Values estimated by a neural network for possibly hypothetical materials

[ML-r²SCAN+rVV10] Pbca ZnSb(001) on P42/mnm TiO2(110) (remark: this method failed a lab check): work of separation W_sep = 0.58 J/m^2
[ML-r²SCAN+rVV10] Cmcm YGe3(010) on R-3m BaSiF6(10-10) (remark: this method failed a lab check): work of separation W_sep = 0.61 J/m^2
[ML-r²SCAN+rVV10] film of Cu3Ge(001) on Ag2GeO3(001) (remark: this method failed a lab check): work of separation W_sep = 1.83 J/m^2
[ML-r²SCAN+rVV10] Pnnm CrB4(101) on C2/c Ta6S(001) (remark: this method failed a lab check): work of separation W_sep = 4.62 J/m^2
[ML-r²SCAN+rVV10] I4/mmm In(101) on F-43m ScNiBi(110) (remark: this method failed a lab check): work of separation W_sep = 1.50 J/m^2
[ML-r²SCAN+rVV10] film of NbGe2(10-10) on LaBO3(100) (remark: this method failed a lab check): work of separation W_sep = 1.41 J/m^2
[ML-r²SCAN+rVV10] film of Ti3Al(0001) on K2AgSb(100) [F-43m] (remark: this method failed a lab check): work of separation W_sep = 1.23 J/m^2
[ML-r²SCAN+rVV10] film of rhombohedral Al2O3(0001) on NiSb(10-11) (remark: this method failed a lab check): work of separation W_sep = 1.46 J/m^2
[ML-r²SCAN+rVV10] film of Ta(110) on Au(100) (remark: this method failed a lab check): work of separation W_sep = 4.16 J/m^2
[ML-r²SCAN+rVV10] film of Re(0001) on La2O2Se(0001) (remark: this method failed a lab check): work of separation W_sep = 1.52 J/m^2
[ML-r²SCAN+rVV10] film of Li2S(111) on Au(100) (remark: this method failed a lab check): work of separation W_sep = 0.83 J/m^2
[ML-r²SCAN+rVV10] film of NaErS2(10-14) on La2O2Te(103) (remark: this method failed a lab check): work of separation W_sep = 0.98 J/m^2
[ML-r²SCAN+rVV10] film of LuPd(110) on Ag2GeS3(100) (remark: this method failed a lab check): work of separation W_sep = 1.94 J/m^2
[ML-r²SCAN+rVV10] film of CaMoO4(001) on AlAs(110) (remark: this method failed a lab check): work of separation W_sep = 0.71 J/m^2
[ML-r²SCAN+rVV10] film of FeSi2(010) on WSe2(0001) (remark: this method failed a lab check): work of separation W_sep = 0.48 J/m^2
[ML-r²SCAN+rVV10] film of CsCl(100) on Sr3SiO(100) (remark: this method failed a lab check): work of separation W_sep = 0.52 J/m^2
[ML-r²SCAN+rVV10] film of Sb2Te3(0001) on tetragonal GeO2(100), lattice match 2 (remark: this method failed a lab check): work of separation W_sep = 0.27 J/m^2
[ML-r²SCAN+rVV10] film of Cu2GeTe3(010) on CaSb2S6(101) [P42/mnm] (remark: this method failed a lab check): work of separation W_sep = 0.46 J/m^2
[ML-r²SCAN+rVV10] film of PbTe(100) on Zr2Si(211) (remark: this method failed a lab check): work of separation W_sep = 1.70 J/m^2
[ML-r²SCAN+rVV10] film of HfW2(111) on InNbO4(110) (remark: this method failed a lab check): work of separation W_sep = 3.58 J/m^2
[ML-r²SCAN+rVV10] P4/mmm CuAu(101) on P-1 Nb2Se9(010) (remark: this method failed a lab check): work of separation W_sep = 1.06 J/m^2
[ML-r²SCAN+rVV10] film of Ti5Si4(001) on Lu2SiO5(11-1) (remark: this method failed a lab check): work of separation W_sep = 1.83 J/m^2
[ML-r²SCAN+rVV10] P63/mmc AuSn(10-10) on I41/amd BaCu2O2(001) (remark: this method failed a lab check): work of separation W_sep = 1.13 J/m^2
[ML-r²SCAN+rVV10] Fm-3m BaS(100) on P63/mmc NiAs(10-10) (remark: this method failed a lab check): work of separation W_sep = 0.53 J/m^2